Output of a DFT surrogate for real and hypothetical materials.

We ran ML-r2SCAN+rVV10 on Tm6Al2C(111) (space group Fm-3m, cubic) and found that its E_vac − EF is 3.80 eV.
When HoAsSe(001) (space group Pnma, orthorhombic) is calculated with ML-r2SCAN+rVV10, the E_vac − EF is 5.16 eV.